* CaHfFe8As4 [P-3]: ML-r2SCAN plasma energy 2.09 eV